Y3Sn6Ge10 (space group Cmmm)
functional: ML-r2SCAN
bare conduction-electron plasma energy Ep: 3.79 eV

BiIO4 (space group I41/amd)
functional: ML-r2SCAN + SOC
electronic band gap at the r2SCAN+SOC level: 2.61 eV

PdIn2O4 (space group I-42d, No. 122)
functional: ML-r2SCAN
me* in the ab plane: 0.48 m_e

Ag6Bi5Ga (space group Cmmm)
functional: ML-r2SCAN
reflectance (λ = 650 nm): 70.5 %

Mg6CrN5 (space group P63/mcm, No. 193)
functional: ML-r2SCAN shifted to the HSE06 gap
long-wavelength refractive-index anisotropy: 0.108

Al2SbP (space group P-4m2, No. 115)
functional: ML-HSE06
predicted smallest same-k valence-to-conduction gap with SOC: 0.99 eV

CrMnNi6 (space group P4/mmm, No. 123)
functional: ML-r2SCAN
mass per unit volume: 8.65 g/cm3

CdZnSi2Sb4 (space group I-4, No. 82), 300 K
functional: ML-r2SCAN+rVV10
percentage share of four-phonon interactions in the scattering of heat-conducting phonons: 15.8

SnTi3O6 (space group R-3, No. 148)
functional: ML-r2SCAN
magnetic moment: 0.000 μB per atom

Ca2RhIn8 (space group P4/mmm, No. 123)
functional: ML-r2SCAN
lowest plasmon frequency: 11.9 eV

La2Rh4Ga3In (space group P-4m2, No. 115)
functional: ML-r2SCAN
interband imaginary permittivity ε″ at 5 eV: 5.97

TiVFe2Sb2 (space group P-4m2, No. 115)
functional: ML-r2SCAN
density of states at the Fermi level: 0.459 per eV per atom

Cs2Zr(IO3)6 (space group R-3, No. 148)
functional: ML-r2SCAN
phonon free energy Fph(200 K): 39.8 meV per atom

HfV2Pt4Sb4 (space group I-42m)
functional: ML-r2SCAN
IR intensity summed over all modes: 1461 km/mol

Cs3ScP2 (space group Ibam, No. 72), 300 K
functional: ML-r2SCAN+rVV10
median relaxation time of heat-carrying phonons: 6.1 ps

ZrPGaAl (space group Pmmm)
functional: ML-r2SCAN
reflectance (λ = 650 nm): 56.2 %

Hf4MgAl3ZnCu3Pt4 (space group P3m1, No. 156)
functional: ML-r2SCAN
Poisson ratio (ν): 0.333

ZnTaCo4 (space group I4mm)
functional: ML-r2SCAN
spin polarisation of the current: 40 %

Y3LuCo2CuGe2N2 (space group Pmmm, No. 47)
functional: ML-r2SCAN
volume magnetization μ0M: 0.003 T

Hf2TiO6 (space group Pca21, No. 29)
functional: ML-r2SCAN shifted to the HSE06 gap
long-wavelength refractive-index anisotropy: 0.084

Sr10UMo2O16 (space group C2/c, No. 15)
functional: ML-r2SCAN+U
Curie–Weiss temperature: -25 K

Zr6RuCu5 (space group Cmmm)
functional: ML-r2SCAN
interband imaginary permittivity ε″ at 2 eV: 15.0

CeVCl4 (space group P21/c, No. 14)
functional: ML-r2SCAN+rVV10 shifted to the HSE06 gap
birefringence at a wavelength of 589 nm: 0.064

K3GeF7 (space group P4/mbm)
functional: ML-r2SCAN
predicted band-gap deformation potential dE_g/d ln V: -2.35 eV

La2Si2Zn3Sn (space group Cmmm)
functional: ML-r2SCAN
elastic stiffness C66: 48.4 GPa

CuPd2O3 (space group Cmme, No. 67), neutral V_O center
functional: ML-r2SCAN
change in net magnetic moment per vacancy: 0.005 μB

C4SnAsN2 (space group P-6m2, No. 187)
functional: ML-r2SCAN
bandwidth of hyperbolic dispersion: 0.617 eV

BaTlSiH (space group P3m1, No. 156)
functional: ML-r2SCAN
Froehlich coupling parameter of the electron polaron: 0.256

LaBiS (space group I4/mmm, No. 139)
functional: ML-r2SCAN+rVV10
plasma frequency along the direction where it is highest: 6.17 eV

BaAgGaF6 (space group P42nm, No. 102)
functional: ML-r2SCAN + SOC
magnitude of the valence-band spin splitting: 0.64 meV

calcium pentahydridoaluminate (space group Pna21, No. 33)
functional: ML-r2SCAN shifted to the HSE06 gap
direct optical absorption coefficient α at λ = 589 nm: 0.0 per μm

Cr2(SeO3)3 (space group P63/m, No. 176), 300 K
functional: ML-r2SCAN
lattice part of the thermal conductivity along c: 8.6 W/m-K